Machine-learning estimates, not calculations

According to ML-estimated r2SCAN+rVV10, LuRh2 (100) (Fd-3m) on top of Zr3AlN (021) (Cmcm) has a work of separation per unit area of 4.49 J m⁻².

According to ML-estimated r2SCAN+rVV10, TaC (100) (Fm-3m) on top of Nb (100) (Im-3m) has a work of separation per unit area of 5.14 J m⁻².

According to ML-estimated r2SCAN+rVV10, Ca (001) in contact with Zr-terminated CaZrO3 (010) (remark: this method failed a lab check: a work of adhesion's change between two substrates) has an interface separation energy of 1.22 J m⁻².

At the ML-estimated r2SCAN+rVV10 level, R-3m Bi4Se3(0001) on Pm-3m VRh3(110) shows a work of separation per unit area of 2.56 J m⁻².

At the ML-estimated r2SCAN+rVV10 level, Ni2Si (100) (Pnma) on top of LuNbO4 (010) (C2/c) (remark: this method failed a lab check: work of separation) shows a work of separation per unit area of 1.24 J m⁻².

According to ML-estimated r2SCAN+rVV10, Co2Si (100) (Pnma) on top of K2PdCl4 (001) (P4/mmm) (remark: this method failed a lab check: work of separation) has a work of separation per unit area of 1.14 J m⁻².

According to ML-estimated r2SCAN+rVV10, Pnma Sr2Ge(001) on Pmc21 AlGaN2(010) [wurtzite (10-10)] has a work of separation per unit area of 1.44 J m⁻².

At the ML-estimated r2SCAN+rVV10 level, GdTaO4 (001) (P2/c) on top of KYS2 (10-14) (R-3m) shows a work of separation per unit area of 0.7 J m⁻².

At the ML-estimated r2SCAN+rVV10 level, NdHg (111) (Pm-3m) on top of Ni3N (0001) (P6322) shows a work of separation per unit area of 3.27 J m⁻².

At the ML-estimated r2SCAN+rVV10 level, I4/mmm In(001) on Fd-3m HfMo2(100) shows a work of separation per unit area of 3.13 J m⁻².

According to ML-estimated r2SCAN+rVV10, Co2Al9 (101) (P21/c) on top of Pr (0001) (P63/mmc) has a work of separation per unit area of 2.79 J m⁻².

According to ML-estimated r2SCAN+rVV10, P-6m2 ZrTe(10-10) on Cmcm TiSi2(010) has a work of separation per unit area of 1.4 J m⁻².

According to ML-estimated r2SCAN+rVV10, Co2Al9 (101) (P21/c) on top of Cu2GeTe3 (101) (Imm2) has a work of separation per unit area of 1.83 J m⁻².

According to ML-estimated r2SCAN+rVV10, Cu3Al (021) (Pmmn) on top of CaZrO3 (010) (Pnma) (remark: this method failed a lab check: work of separation) has a work of separation per unit area of 1.32 J m⁻².

At the ML-estimated r2SCAN+rVV10 level, Pt2Ge (11-21) (P-62m) on top of TiO2 (101) (I41/amd) (remark: this method failed a lab check: work of separation) shows a work of separation per unit area of 0.88 J m⁻².

According to ML-estimated r2SCAN+rVV10, ScGe2 (021) (Cmcm) on top of InP (110) (F-43m) (remark: this method failed a lab check: work of separation) has a work of separation per unit area of 1.15 J m⁻².

According to ML-estimated r2SCAN+rVV10, GeO2 (10-10) (P3121) on top of NaBiO3 (0001) (R-3) has a work of separation per unit area of 0.71 J m⁻².

At the ML-estimated r2SCAN+rVV10 level, P63/mmc Zr2N2S(0001) on Fm-3m MgS(100) shows a work of separation per unit area of 0.51 J m⁻².

According to ML-estimated r2SCAN+rVV10, Co2MnAl (100) (Fm-3m) on top of Si (100) (Fd-3m) (remark: this method failed a lab check: work of separation) has a work of separation per unit area of 4.34 J m⁻².

At the ML-estimated r2SCAN+rVV10 level, Ti3Al (0001) (P63/mmc) on top of Rb2Se (111) (Fm-3m) (remark: this method failed a lab check: work of separation) shows a work of separation per unit area of 0.46 J m⁻².

At the ML-estimated r2SCAN+rVV10 level, NbRh3 (110) (Pm-3m) on top of NaN3 (11-20) (R-3m) (remark: this method failed a lab check: work of separation) shows a work of separation per unit area of 0.91 J m⁻².

At the ML-estimated r2SCAN+rVV10 level, P63/mmc Dy(10-11) on P63/mmc Re(10-10) shows a work of separation per unit area of 3.92 J m⁻².

At the ML-estimated r2SCAN+rVV10 level, Ba3GeO (010) (Pnma) on top of LiBr (100) (Fm-3m) shows a work of separation per unit area of 0.64 J m⁻².

According to ML-estimated r2SCAN+rVV10, Ag (111) (Fm-3m) on top of NiO (100) (Fm-3m) (remark: this method failed a lab check: work of separation) has a work of separation per unit area of 1.02 J m⁻².